{"compound": "FeRh5N (iron rhodium nitride)", "space_group": "Cmmm", "method": "ML-r²SCAN", "magnitude of the spin polarization at the Fermi level [%]": 0.4}
{"compound": "Cu2Ag5Au5 intermetallic", "space_group": "C2/m", "method": "ML-r²SCAN", "imaginary dielectric function ε2(633 nm)": 3.0}
{"compound": "RbBi2Cl7 (rubidium bismuth chloride)", "space_group": "Cmmm", "method": "ML-r2SCAN+rVV10", "estimated Eg (direct) [eV]": 2.37}
{"compound": "Ti6NiPt5 intermetallic", "space_group": "C2/m", "method": "ML-r²SCAN", "theoretical density [g cm⁻³]": 12.2}
{"compound": "BaCdPoSe", "space_group": "P6_3mc", "method": "ML-r2SCAN+rVV10 shifted to the HSE06 gap", "refractive index n in the crystallographic c direction at λ = 589 nm": 2.89}
{"compound": "ScPtSi2 (scandium platinum silicide)", "space_group": "Immm", "method": "ML-r²SCAN", "solar energy absorption of an opaque layer [%]": 49.6}
{"compound": "Y8GeSi3S4", "space_group": "R-3m", "method": "ML-r²SCAN", "daylight transmittance of a 10 nm film [%]": 43.1}
{"compound": "Pm-3m ThTe(100) grown on P6_3mc CdS(11-20)", "method": "ML-r2SCAN+rVV10", "shortest interfacial contact distance [Å]": 2.77}
{"compound": "Pt2FeIn intermetallic", "space_group": "Fm-3m", "method": "ML-r²SCAN", "phonon contribution to the Helmholtz free energy (T = 298 K) [meV per atom]": -51}
{"compound": "Hg2CdTeS2", "space_group": "I-42d", "method": "ML-r2SCAN+rVV10", "phonon contribution to the Helmholtz free energy (T = 100 K) [meV per atom]": 12.5}
{"compound": "BaPuF5", "space_group": "P4/mmm", "method": "ML-r2SCAN shifted to the HSE06 gap", "static refractive index n(0)": 1.578}
{"compound": "SrMoO4(112) (scheelite type)/Be(0001) interface", "method": "ML-r2SCAN+rVV10", "equilibrium interface separation deq [Å]": 1.45}
{"compound": "LiAl2Cu5Ge2O10", "space_group": "P-1", "system": "at 300 K", "method": "ML-r²SCAN", "50% thermal conductivity accumulation frequency [cm⁻¹]": 64.9}
{"compound": "PI7", "space_group": "R32", "method": "ML-r2SCAN+rVV10", "specific heat capacity at constant volume cV (T = 298 K) [kJ/(kg K)]": 0.213}
{"compound": "TaIr3Al2 intermetallic", "space_group": "P-3m1", "method": "ML-r²SCAN", "abs. cross section per particle volume (small sphere in water, 700–1350 nm) [μm²/μm³]": 6.06}
{"compound": "ZnMnSnO4 (zinc manganese tin oxide)", "space_group": "Imma", "method": "ML-HSE", "estimated Eg (direct) [eV]": 1.45}
{"compound": "HfH2S", "space_group": "R3m", "method": "ML-r²SCAN", "electron effective mass along [001] [m_e]": 0.57}
{"compound": "MgCu2P2Se6", "space_group": "P-1", "method": "ML-r2SCAN+rVV10 shifted to the HSE06 gap", "double refraction for 589 nm light": 0.73}
{"compound": "HfTiDy intermetallic", "space_group": "P4/nmm", "method": "ML-r²SCAN", "hyperbolic spectral bandwidth Δ(ħω) [eV]": 0.000}
{"compound": "SnTiO4", "space_group": "I-4", "method": "ML-r²SCAN", "V/N [Å^3/atom]": 23.0}
{"compound": "Cs3GaP2 (cesium gallium phosphide)", "space_group": "P2_1/c", "method": "ML-r2SCAN+rVV10", "theoretical density [g cm⁻³]": 3.94}
{"compound": "Ca2AsSbO7", "space_group": "Cm", "method": "ML-r²SCAN", "maximum clamped-film piezoelectric constant e31,f [C/m²]": 0.71}
{"compound": "Si2CGe", "space_group": "I-42d", "method": "ML-r²SCAN", "VB1–VB2 splitting [eV]": 0.016}
{"compound": "Rh3IrSn4", "space_group": "Pm", "method": "ML-r²SCAN", "rms Fermi velocity ⟨v_F²⟩^(1/2) [×10⁵ m/s]": 6.63}